Neural-network predictions

Rh7Pt2 in P-31m, (0001) surface | ML-r²SCAN | E_surf 1.9 J/m²